Sr2CrO4 (No. 62) / ML-r2SCAN+U shifted to the HSE06 gap / optical birefringence (λ → ∞): 0.040
Sn8Se7S (No. 4) / ML-r2SCAN+rVV10 shifted to the HSE06 gap / optical birefringence (λ → ∞): 0.148
Mg2Pt3O8 (C2/m) / ML-r2SCAN shifted to the HSE06 gap / optical birefringence (λ → ∞): 0.224
BaNi2(AsO4)2 (No. 148) / ML-r2SCAN+U shifted to the HSE06 gap / optical birefringence (λ → ∞): 0.0168
Sr2ZrN3 (No. 2) / ML-r2SCAN shifted to the HSE06 gap / optical birefringence (λ → ∞): 0.245
Cs5Br2Cl3F20 (P-1) / ML-r2SCAN shifted to the HSE06 gap / optical birefringence (λ → ∞): 0.216
Cs3CeLa2Se6 (C2/m) / ML-r2SCAN+rVV10 shifted to the HSE06 gap / optical birefringence (λ → ∞): 0.065
C14H10CaN4O6Se2 (No. 2) / ML-r2SCAN+rVV10 shifted to the HSE06 gap / optical birefringence (λ → ∞): 0.48
TlAgO(SeO4) (No. 15) / ML-r2SCAN shifted to the HSE06 gap / optical birefringence (λ → ∞): 0.130
rubidium pentahydrogen diphosphate (No. 15) / ML-r2SCAN shifted to the HSE06 gap / optical birefringence (λ → ∞): 0.042
KTl2V2PtAuO6 (I4/mmm) / ML-r2SCAN shifted to the HSE06 gap + spin-orbit coupling / optical birefringence (λ → ∞): 0.171
RbTlYO3 (No. 2) / ML-r2SCAN+U shifted to the HSE06 gap / optical birefringence (λ → ∞): 0.152
WGa2ZrC4 (No. 121) / ML-r2SCAN shifted to the HSE06 gap / optical birefringence (λ → ∞): 0.128
BaSnSb2O8 (No. 147) / ML-r2SCAN shifted to the HSE06 gap / optical birefringence (λ → ∞): 0.030
Fe2As2O5 (No. 2) / ML-r2SCAN+U shifted to the HSE06 gap / optical birefringence (λ → ∞): 0.080
CaBa14PtO16 (No. 47) / ML-r2SCAN+U shifted to the HSE06 gap / optical birefringence (λ → ∞): 0.0143
Cs3NaPb2O6 (No. 12) / ML-r2SCAN shifted to the HSE06 gap / optical birefringence (λ → ∞): 0.077
CsYHgTe3 (No. 63) / ML-r2SCAN+rVV10 shifted to the HSE06 gap / optical birefringence (λ → ∞): 0.216
SrCaSbBr (No. 166) / ML-r2SCAN+rVV10 shifted to the HSE06 gap / optical birefringence (λ → ∞): 0.051
CsRbSbPt (No. 5) / ML-r2SCAN shifted to the HSE06 gap + spin-orbit coupling / optical birefringence (λ → ∞): 1.01
Ag2UO2F4 (No. 12) / ML-r2SCAN+rVV10 shifted to the HSE06 gap / optical birefringence (λ → ∞): 0.233
MgB2F4 (No. 139) / ML-r2SCAN shifted to the HSE06 gap / optical birefringence (λ → ∞): 0.075
Tm3GaO6 (No. 36) / ML-r2SCAN shifted to the HSE06 gap / optical birefringence (λ → ∞): 0.030
In3VO7 (P21/c) / ML-r2SCAN+U shifted to the HSE06 gap / optical birefringence (λ → ∞): 0.134
ScNpO4(OH)2 (No. 2) / ML-r2SCAN shifted to the HSE06 gap / optical birefringence (λ → ∞): 0.226
NaCoBr3 (No. 2) / ML-r2SCAN+rVV10 shifted to the HSE06 gap / optical birefringence (λ → ∞): 0.029
NaCuSi3S7 (No. 144) / ML-r2SCAN shifted to the HSE06 gap / optical birefringence (λ → ∞): 0.094
SrBe3GeN4 (No. 8) / ML-r2SCAN shifted to the HSE06 gap / optical birefringence (λ → ∞): 0.058
Ca2InF7 (P21/c) / ML-r2SCAN shifted to the HSE06 gap / optical birefringence (λ → ∞): 0.0067
K3LuV2O8 (No. 11) / ML-r2SCAN shifted to the HSE06 gap / optical birefringence (λ → ∞): 0.040
C19H13N (No. 15) / ML-r2SCAN+rVV10 shifted to the HSE06 gap / optical birefringence (λ → ∞): 0.53
BaSrFeO3 (No. 12) / ML-r2SCAN shifted to the HSE06 gap / optical birefringence (λ → ∞): 0.093